Predictions of a model fitted to DFT for real and hypothetical materials:

Calculations on SmBi$_{2}$O$_{4}$Br in P4/mmm, tetragonal with ML-r2SCAN yield an average LO phonon energy of 43.4 meV.

Calculations on BaNaAuF$_{6}$ in C2, monoclinic with ML-r2SCAN yield an average LO phonon energy of 30.1 meV.

With ML-r2SCAN, we obtain for SrZnAsSe$_{2}$O in P2$_{1}$, monoclinic an average LO phonon energy of 26.2 meV.

Calculations on GaFeP$_{3}$H$_{3}$O$_{9}$ in P3m1, trigonal with ML-r2SCAN yield an average LO phonon energy of 72.2 meV.

With ML-r2SCAN+rVV10 and r2SCAN, we obtain for MgCd3S4 in C2/m an average LO phonon energy of 34.6 meV.

Calculations on LaYbS$_{3}$ in Pnma, orthorhombic with ML-r2SCAN+rVV10 and r2SCAN yield an average LO phonon energy of 30.1 meV.

With ML-r2SCAN+rVV10 and r2SCAN, we obtain for MgP12S10 in P21/m an average LO phonon energy of 38.1 meV.

Calculations on SbO(WO4) in P-1 with ML-r2SCAN yield an average LO phonon energy of 66.2 meV.

With ML-r2SCAN, we obtain for SrYCuSe$_{2}$S in Cmcm, orthorhombic an average LO phonon energy of 27.7 meV.

Calculations on KNaPrNbO$_{5}$ in P4/nmm, tetragonal with ML-r2SCAN yield an average LO phonon energy of 53.0 meV.

Calculations on Na$_{3}$TlS$_{2}$ in Pnma, orthorhombic with ML-r2SCAN yield an average LO phonon energy of 28.3 meV.

Calculations on NaAlP2O7 in P21 with ML-r2SCAN yield an average LO phonon energy of 71.7 meV.